Approximate values from a learned model for known or invented materials (not calculations):

[ML-r2SCAN+rVV10] monoclinic CsScPoSe (space group No. 4): shear modulus = 9.3 GPa
[ML-r2SCAN+rVV10 with HSE06 band edges] P63mc CdS(0001)A on R-3c In2O3(0001): valence offset (film less substrate) = 1.12 eV
[ML-r2SCAN with hybrid band edges] Y0.6Si0.4O1.7 gate dielectric on Ge7Sn (remark: a learned potential made the glass; this method failed a lab check): electron barrier = 3.60 eV
[ML-r2SCAN+rVV10] monoclinic Sc2Ge2O7 (space group No. 14): mean electron mass = 0.76 m_e